amorphous Se43Ge37Sb20
functional: ML-r²SCAN+D3
remark: a learned potential made the glass
formation energy: -0.07 eV/atom

C12H14CuSr4O4 (Fdd2)
functional: ML-r²SCAN+rVV10
hole mass: 10.6 m_e

stannic sulfide (SnS2) (#166), phosphorus at the sulfur position, in the growth that favours it most
functional: ML-r²SCAN+rVV10 with HSE06 band edges
remark: further charges may be stable
formation energy with Fermi level in mid gap: 1.67 eV

CuBe2GaSe4 (#121), (1 0 1) facet, from the bulk band edges
functional: ML-HSE06
ionization potential: 5.83 eV

amorphous Si0.54B0.46O1.4N0.25
functional: ML-r²SCAN
remark: a learned potential made the glass
static dielectric constant: 4.01

trigonal CaCd2Sb2(0001) on monoclinic bismuth vanadate (010)
functional: ML-r²SCAN+rVV10
remark: this method failed a lab check
work of separation: 0.57 J/m²

Nb3Pt on F-terminated diamond(001)
functional: ML-r²SCAN
interface energy: -1.43 J/m²

ZnAl2Te2Se2 (#1)
functional: ML-r²SCAN and r²SCAN+rVV10
electronic permittivity: 6.62

amorphous S47Ge34Ga15Si4
functional: ML-HSE06
remark: a learned potential made the glass
predicted gap without tail states: 2.08 eV

Sc2Co3Ir3 (#47)
functional: ML-r²SCAN
plasma frequency: 4.11 eV

La7Ta3Ga2O21 (P2221)
functional: ML-r²SCANh
remark: without LO-TO splitting
highest zone-center phonon: 825 cm-1

Ba3ScInSb4 (#31), missing indium atom
functional: ML-DD-RSH-CAM
remark: further charges may be stable
transition level above valence band (+1/0): 0.44 eV

TiTa5N4 (#12), (1 0 0) facet
functional: ML-r²SCAN
surface energy: 2.23 J/m2

amorphous B0.64Si0.18Ba0.18O0.57N0.62
functional: ML-r²SCAN+rVV10
remark: a learned potential made the glass
density: 3.09 g/cm³

amorphous SiO2-WO3-P2O5 (43.3 mol% WO3 and 11.1 mol% P2O5, balance SiO2)
functional: ML-r²SCAN+rVV10
remark: a learned potential made the glass
density: 3.75 g/cm³

amorphous As34Sb14Te52
functional: ML-r²SCAN+D3
remark: a learned potential made the glass
predicted gap without tail states: 0.99 eV